Properties predicted by machine learning for possibly hypothetical materials (not simulated directly)

Crystal  Space group  Functional  Remark  Result
1L PtS₂ supported on Nb(110)  -  ML-r²SCAN+rVV10  -  W_ad (unrelaxed) 5.1 J/m^2
Be₂InAlSe₄  I-42m, #121  ML-r2SCAN meta-GGA  -  hole mass 0.6 m0
SeMg2P2  P-3m1  ML-r2SCAN meta-GGA  -  formation enthalpy -0.7 eV/atom
Nb₈CuPd₃Pt₂ (11-2) surface  C2, #5  ML-r2SCAN meta-GGA  -  work function Φ 4.3 eV
Tl₆SeI₄  P4/mnc, #128  ML-HSE06 hybrid DFT  -  ε_inf 6.9
C₁₇H₁₉N  P-1, #2  ML-r2SCAN meta-GGA  -  isotropic average of the lattice thermal conductivity tensor at 300 K without isotopic disorder (phonon Boltzmann equation, r2SCAN meta-GGA) 1.5 W m⁻¹ K⁻¹
Sc4Zn2OsSe10  P-1  ML-r2SCAN meta-GGA  -  electron effective mass 2.3 m0
Zr₅Pb₃ on Si(001), with interfacial Y  -  ML-r2SCAN meta-GGA  -  interface energy -0.2 J/m^2
In0.1875Al0.25Ga0.5625N/In0.3125Al0.6875N on Al0.1875Ga0.8125N(10−10)  -  ML-HSE06 + spin-orbit coupling  this method failed a lab check  conduction band offset of In₀.₃₁₂₅Al₀.₆₈₇₅N with respect to In₀.₁₈₇₅Al₀.₂₅Ga₀.₅₆₂₅N 0.0 eV
1L BiOI supported on NiSi₂(111)  -  ML-r²SCAN+rVV10 with HSE06 band edges  this method failed a lab check  electron barrier height -0.2 eV
Sn5Si2Bi2  Cmce  ML-r²SCAN+rVV10  -  formation enthalpy 0.1 eV/atom
La₀.₆₄Al₀.₃₆O₀.₉₁₃N₀.₃₉₁ glass  -  ML-r2SCAN meta-GGA  a learned potential made the glass  low-frequency dielectric constant 23
Pb(001)/LiAlO₂(100) (γ-LiAlO2 type) interface  -  ML-r²SCAN+rVV10 with HSE06 band edges  -  electron barrier height 2.4 eV
ZrVSi on AlGaN2(000-1)  -  ML-r2SCAN meta-GGA  -  interface energy 0.4 J/m^2
AgGeSeS₂  C2/m, #12  ML-r2SCAN meta-GGA  -  modulus of rigidity 11 GPa
Cu₃Sn₂ (103) surface  I-42m, #121  ML-r2SCAN meta-GGA  -  surface formation energy 0.9 J/m^2
Ga₁₄Ge₆Sb₁₀S₇₀ glass  -  ML-r²SCAN+D3  a learned potential made the glass  energy of formation (E_form) -0.3 eV/atom
I4/mmm Gd2BiO2(001) on P212121 BeO2H2(001)  -  ML-r²SCAN+rVV10 with HSE06 band edges  this method failed a lab check; 4f levels left out  electron barrier height 1.8 eV
Ag₅(FeF₄)F₄  I-4, #82  ML-r2SCAN meta-GGA  without LO-TO splitting  highest phonon wavenumber at q = 0 (without LO–TO splitting) 479 1/cm
Nb₃Fe₄B₈Mo₉  Cmm2, #35  ML-r2SCAN meta-GGA  -  modulus of rigidity 171 GPa
Hf₂Sc₄GaAg₄  P3m1, #156  ML-r2SCAN meta-GGA  -  formation enthalpy -0.2 eV/atom
CdS0.125Te0.875/Hg0.375Zn0.125Cd0.5Te on CdTe(001)  -  ML-HSE06 + spin-orbit coupling  this method failed a lab check  valence band offset of CdS₀.₁₂₅Te₀.₈₇₅ with respect to Hg₀.₃₇₅Zn₀.₁₂₅Cd₀.₅Te -0.2 eV
Y₆SbP₂S₃  Pmma, #51  ML-r2SCAN meta-GGA  -  plasma energy 3.7 eV
KTa₀.₂₅Nb₀.₇₅O₃/Ba₀.₅Sr₀.₅Zr₀.₂₅Hf₀.₇₅O₃ heterojunction, pseudomorphic on Sr₀.₅Pb₀.₅Zr₀.₅Sn₀.₅O₃(001)  -  an ML model of a dielectric-dependent hybrid + spin-orbit coupling  this method failed a lab check  conduction band offset of Ba₀.₅Sr₀.₅Zr₀.₂₅Hf₀.₇₅O₃ with respect to KTa₀.₂₅Nb₀.₇₅O₃ 2.5 eV